Predictions of a model fitted to DFT for known or invented materials (not calculations):

At the ML-r2SCAN meta-GGA level, CdMg(O2)2 (C2/m) shows a volume per atom of 11 Å^3/atom.